## LaIn₃S₆ (P2₁/m), (011) slab
ML-r2SCAN+rVV10 results
surface energy γ: 0.59 J/m²

## LaYSi (I4132), (310) surface
ML-DFT-PBEsol results
surface energy γ: 1.10 J/m²

## NaNbO₃ (Fd3̄m), (100) slab
ML-DFT (r2SCAN) results
surface energy γ: 0.84 J/m²

## ordered Ta₂.₅Nb₂.₅As₄ (C2/c), (110) slab
ML-DFT (r2SCAN) results
surface energy γ: 1.34 J/m²

## K₂ZnSiSSe₃ (Cm), (010) slab
ML-DFT (r2SCAN) results
surface energy γ: 0.31 J/m²

## TlNb₃O₈ (P2₁/m), (001) slab
ML-DFT (r2SCAN) results
surface energy γ: 0.19 J/m²

## ZrTiC (Imma), (001) surface
ML-DFT-PBEsol results
surface energy γ: 2.12 J/m²

## Ti3Nb2In (P4/mmm), (001) surface
ML-DFT (r2SCAN) results
surface energy γ: 1.58 J/m²

## InRh₂Ti (P4/mmm), (101) slab
ML-DFT (r2SCAN) results
surface energy γ: 1.74 J/m²

## Ni₂Si₃O₈ (C2/m), (110) slab
ML-r2SCAN+U results
surface energy γ: 1.11 J/m²

## NiScAl3Si (Amm2), (010) surface
ML-DFT (r2SCAN) results
surface energy γ: 1.49 J/m²

## Zr₃Cu₃TeO₁₂ (Cc), (010) slab
ML-r2SCAN+rVV10 results
surface energy γ: 1.48 J/m²

## SnRhSi₃ (I4mm), (103) slab
ML-DFT (r2SCAN) results
surface energy γ: 0.97 J/m²

## USeS (Pnma), (001) surface
ML-DFT (r2SCAN) results
surface energy γ: 0.63 J/m²

## Ti6ZnCd3O16 (C2/m), (100) surface
ML-DFT (r2SCAN) results
surface energy γ: 0.91 J/m²

## SnZr₂TiO₈ (P2₁), (100) slab
ML-r2SCAN+rVV10 results
surface energy γ: 1.54 J/m²